Estimated by a model fitted to DFT

ML-estimated r²SCAN+rVV10 run on SnSe(100) (Pnma) covered by orthorhombic Ag2O3(010) finished: interfacial work of separation = 2.6 J m⁻²
ML-estimated r²SCAN+rVV10 run on monoclinic Nb2O5(100) covered by hexagonal La10Si8O3(10-10) (remark: this method failed a lab check: work of separation) finished: interfacial work of separation = 1.8 J m⁻²
ML-estimated r²SCAN+rVV10 run on cubic SrSe(100) covered by cubic ZnS(110) finished: interfacial work of separation = 0.3 J m⁻²
ML-estimated r²SCAN+rVV10 run on cubic MgAg(100) covered by tetragonal Ta4N5(001) finished: interfacial work of separation = 1.7 J m⁻²